| crystal | theory | remark | valence band lineup (β-Al0.5In0.5GaO3 measured from β-Al1.25In0.5Ga0.25O3) [eV] |
|---|---|---|---|
| β-Al0.5In0.5GaO3/β-Al1.25In0.5Ga0.25O3, strained to β-Al0.75In0.25GaO3 (010) | an ML model of a dielectric-dependent hybrid with spin–orbit coupling | this method failed a lab check | 0.36 |